Surrogate-model predictions

- NdCd(111) [Pm$\bar{3}$m] on top of ZrIr$_3$(111) [Pm$\bar{3}$m]: ML-estimated r2SCAN+rVV10 ideal work of separation 3.69 J/m²
- V$_3$Sn(100) [Pm$\bar{3}$n] on top of Nb$_5$Ge$_3$(110) [I4/mcm]: ML-estimated r2SCAN+rVV10 ideal work of separation 4.04 J/m²
- Pd(111) [Fm$\bar{3}$m] on top of YSi$_2$(11$\bar{2}$0) [P6/mmm]: ML-estimated r2SCAN+rVV10 ideal work of separation 3.85 J/m²
- Pm-3n V3Si(100) on Fm-3m Co2FeAl(111): ML-estimated r2SCAN+rVV10 ideal work of separation 4.96 J/m²
- Fm-3m BaO(100) on R-3m RbNdS2(10-11): ML-estimated r2SCAN+rVV10 ideal work of separation 0.33 J/m²
- NbAu$_2$(10$\bar{1}$0) [P6/mmm] on top of NdNbO$_4$(010) [C2/c]: ML-estimated r2SCAN+rVV10 (remark: this method failed a lab check: work of separation) ideal work of separation 1.97 J/m²
- MgH$_2$(110) [P4$_2$/mnm] on top of NaInSe$_2$(01$\bar{1}$2) [R$\bar{3}$m]: ML-estimated r2SCAN+rVV10 ideal work of separation 0.38 J/m²
- Pd$_2$B(101) [Pnnm] on top of TbHg(110) [Pm$\bar{3}$m]: ML-estimated r2SCAN+rVV10 ideal work of separation 2.95 J/m²
- CaNb$_2$O$_6$(100) [Pbcn] on top of TlBr(110) [Pm$\bar{3}$m]: ML-estimated r2SCAN+rVV10 ideal work of separation 0.93 J/m²
- BaO-ended BaTiO$_3$(001) covered by Mg(0001): ML-estimated r2SCAN+rVV10 (remark: this method failed a lab check: a work of adhesion's change between two substrates) ideal work of separation 0.43 J/m²
- YPt$_2$(111) [Fd$\bar{3}$m] on top of Al$_2$TiO$_5$(010) [Cmcm]: ML-estimated r2SCAN+rVV10 (remark: this method failed a lab check: work of separation) ideal work of separation 1.83 J/m²
- Zr$_3$AlN(021) [Cmcm] on top of LuPd(100) [Pm$\bar{3}$m]: ML-estimated r2SCAN+rVV10 ideal work of separation 3.45 J/m²
- PtS(101) [P4$_2$/mmc] on top of CaO(100) [Fm$\bar{3}$m]: ML-estimated r2SCAN+rVV10 ideal work of separation 0.75 J/m²
- TiN(001) on YB-ended YB2(11−21) (aluminium diboride structure): ML-estimated r2SCAN+rVV10 (remark: this method has passed no lab check, and failed one on pairs that react) ideal work of separation 1.67 J/m²
- CoSi$_2$(110) [Fm$\bar{3}$m] on top of Ta$_6$S(10$\bar{1}$) [C2/c]: ML-estimated r2SCAN+rVV10 ideal work of separation 4.07 J/m²
- Ti$_3$AlN(110) [Pm$\bar{3}$m] on top of CdS(100) [F$\bar{4}$3m]: ML-estimated r2SCAN+rVV10 (remark: this method failed a lab check: work of separation) ideal work of separation 3.14 J/m²
- YPt$_2$(111) [Fd$\bar{3}$m] on top of TiB$_2$(0001) [P6/mmm]: ML-estimated r2SCAN+rVV10 ideal work of separation 5.58 J/m²
- R-3m La2GeI2(0001) on Imma MgB7(001): ML-estimated r2SCAN+rVV10 ideal work of separation 0.36 J/m²
- B-ended MoB$_2$(0001) covered by CuPd(110): ML-estimated r2SCAN+rVV10 (remark: this method has passed no lab check, and failed one on pairs that react) ideal work of separation 3.58 J/m²
- HfTe$_3$(001) [P2$_1$/m] on top of Gd$_2$BiO$_2$(103) [I4/mmm]: ML-estimated r2SCAN+rVV10 ideal work of separation 0.77 J/m²
- RuP$_2$(010) [Pnnm] on top of CsS(011) [Immm]: ML-estimated r2SCAN+rVV10 ideal work of separation 0.36 J/m²
- CoAl(111) [Pm$\bar{3}$m] on top of InP(111)B [F$\bar{4}$3m]: ML-estimated r2SCAN+rVV10 (remark: this method failed a lab check: work of separation) ideal work of separation 3.66 J/m²
- TbHg(100) [Pm$\bar{3}$m] on top of K(100) [Im$\bar{3}$m]: ML-estimated r2SCAN+rVV10 ideal work of separation 0.85 J/m²
- Pnma ZrGe(110) on Pm-3m CsPbCl3(100): ML-estimated r2SCAN+rVV10 (remark: this method failed a lab check: work of separation) ideal work of separation 0.83 J/m²